Estimated by a model fitted to DFT

| Crystal | Theory | Remark | Work of separation [J/m²] |
|---|---|---|---|
| hexagonal MoTe$_2$(0001) with an YPtSb(110) overlayer | surrogate r²SCAN+rVV10 | - | 0.6 |
| cubic C(110) with a Cu$_2$WS$_4$(001) overlayer | surrogate r²SCAN+rVV10 | - | 0.3 |
| Fm-3m Al(100) on F-43m InSb(100) | surrogate r²SCAN+rVV10 | this method failed a lab check: work of separation | 1.3 |
| Fm-3m LiF(100) on P4/nmm AcOBr(001) | surrogate r²SCAN+rVV10 | - | 0.2 |
| Pm-3m BaMoO3(100) on Cmcm LaRh(010) | surrogate r²SCAN+rVV10 | - | 3.2 |
| NiCl$_2$(0001) with a trigonal La$_2$O$_3$(01$\bar{1}$1) overlayer | surrogate r²SCAN+rVV10 | - | 0.4 |
| ScNbO$_4$(010) with a TmTl(110) overlayer | surrogate r²SCAN+rVV10 | this method failed a lab check: work of separation | 1.6 |
| CaMg$_2$N$_2$(10$\bar{1}$1) with a TbMg(100) overlayer | surrogate r²SCAN+rVV10 | this method failed a lab check: work of separation | 1.6 |
| hexagonal CdSe(11$\bar{2}$0) with a RbI(100) overlayer | surrogate r²SCAN+rVV10 | - | 0.3 |
| BaTiF$_6$(01$\bar{1}$2) with a CoPt(001) overlayer | surrogate r²SCAN+rVV10 | this method failed a lab check: work of separation | 0.5 |
| Ge$_2$As$_2$Te$_5$(0001) with a Hf$_2$N$_2$S(01$\bar{1}$1) overlayer | surrogate r²SCAN+rVV10 | - | 0.3 |
| SrBiO$_3$(010) with a Pd(110) overlayer | surrogate r²SCAN+rVV10 | this method failed a lab check: work of separation | 1.8 |
| P-1 HfZrO4(001) [baddeleyite (001)] on R-3c TeO3(01-12) | surrogate r²SCAN+rVV10 | - | 3.3 |
| Nb$_2$O$_5$(100) with an AlPO$_4$(10$\bar{1}$0) overlayer | surrogate r²SCAN+rVV10 | - | 1.1 |
| Bi$_2$MgO$_6$(110) with a SiO$_2$(100) [P4$_1$2$_1$2] overlayer | surrogate r²SCAN+rVV10 | - | 2.7 |
| LiCl(100) with a V$_2$AlC(0001) overlayer | surrogate r²SCAN+rVV10 | this method failed a lab check: work of separation | 0.6 |